# Output of a DFT surrogate for known or invented materials

- intermetallic Mo2CoGa(101) surface [P4/mmm]: ML-r²SCAN surface energy γ 2.44 J/m^2
- film of Si0.6Ti0.4O1.71N0.19 on 1L-WS2: ML-r2SCAN with hybrid band edges (remark: a learned potential made the glass; this method failed a lab check) conduction-edge offset (insulator minus the semiconductor) 0.87 eV
- B0.79Ti0.15K0.06O1.51 glass: ML-r²SCAN (remark: a learned potential made the glass) static dielectric constant ε0 5.51
- Sn (elemental tin) [I4_1/amd], dilute Ga impurity: ML-r²SCAN solution energy referenced to the solute's elemental chemical potential 0.26 eV
- PrFeTe (praseodymium iron telluride) [F-43m]: ML-r2SCANh ΔHf -0.65 eV/atom
- Fr6AlSb3 [P21/m]: ML-r2SCAN+rVV10 effective mass of electrons 0.216 mₑ
- intermetallic Ca3Mg8Bi4 [P6_3mc]: ML-r²SCAN shear modulus 19.1 GPa
- Fr2KRuF6 [Fm-3m]: ML-r²SCAN estimated VBM–CBM gap 0.77 eV
- Ti3PN [Cmcm], neutral vacancy on the Ti sublattice, Ti-rich: ML-r²SCAN formation energy E_f 2.99 eV
- K9Zn5AgTe5 (potassium zinc silver telluride) [P-1]: ML-G0W0 with spin-orbit coupling estimated VBM–CBM gap 2.26 eV
- Ti-doped Au at 500 K: ML-r²SCAN grain boundary segregation free energy -0.14 eV
- I4/mmm TiGa3(112) on P-31m CdAs2O6(10-11): ML-r2SCAN+rVV10 with HSE06 band edges (remark: this method failed a lab check) n-type barrier height 0.35 eV
- NiSO3·6H2O [R3]: ML-r2SCAN+U+rVV10 B0 32.9 GPa
- two-layer Ta3IrSe8: ML-r2SCAN+rVV10 (remark: this method failed a lab check) work of separation 0.342 J/m^2
- TaN(100)/1L-Bi2Te3: ML-r2SCAN+rVV10 work of adhesion W_adh for rigid separation 1.54 J/m^2
- V3Zr/HfO2: ML-r²SCAN (remark: a learned potential made the glass) work of adhesion Wad for rigid separation 3.67 J/m^2
- SrRh2O6 (strontium rhodium oxide) [P-31m], (10-11) face, from the bulk band edges: ML-r²SCAN E_vac − E_VBM 5.83 eV
- intermetallic V7SnMo4(150) surface [Immm]: ML-r2SCAN+rVV10 E_vac − EF 4.12 eV
- amorphous Sr0.6Zr0.4O1.4 on GaN: ML-r2SCAN with hybrid band edges (remark: a learned potential made the glass; this method failed a lab check) conduction-edge offset (insulator minus the semiconductor) 1.67 eV
- Ba5Si2As [I4/mcm]: ML-r²SCAN B0 27.6 GPa
- Cd0.75Zn0.25Se/Al0.5625Ga0.4375P0.3125Sb0.6875 heterojunction, coherently strained to (110)-oriented InP: ML-HSE06 + spin-orbit coupling (remark: this method failed a lab check) valence band offset ΔEv (positive if lower in the second layer) -1.14 eV
- KMgF3(110)/Nb(110) interface: ML-r2SCAN+rVV10 (remark: this method failed a lab check) work of separation 0.83 J/m^2
- AuIn5S8 (gold indium sulfide) [F-43m]: ML-r2SCAN+rVV10 shear modulus 19.9 GPa
- BaPbSi2O6(10-1) surface [P2_1]: ML-r²SCAN E_vac − E_VBM 5.79 eV
- Na2Al4O7 (sodium aluminum oxide) [P-1]: ML-r²SCAN shear modulus 79 GPa
- H28C25N16O11 [P4_2/mbc], at a temperature of 300 K: ML-r2SCAN+rVV10 kL (no isotope scattering) 1.86 W m⁻¹ K⁻¹
- TbCu8Ni4Pd21W3 [Cm]: ML-r²SCAN B0 188 GPa
- intermetallic Sc5In2 [I4/mmm]: ML-r²SCAN B0 65 GPa
- amorphous Ga87Ta7Ti6 oxide: ML-r²SCAN (remark: a learned potential made the glass) formation energy E_f -2.36 eV/atom
- Mg2SiO4(100)/Ru(0001) interface: ML-r2SCAN+rVV10 with HSE06 band edges n-type barrier height 3.43 eV
- La3BiO6 (lanthanum bismuth oxide) [Ia-3], (110) face: ML-r²SCAN E_vac − E_VBM 4.03 eV
- Zr2Pd on Ga2AsSb(001): ML-r2SCAN with HSE06 band edges (remark: this method failed a lab check) n-type barrier height 0.00 eV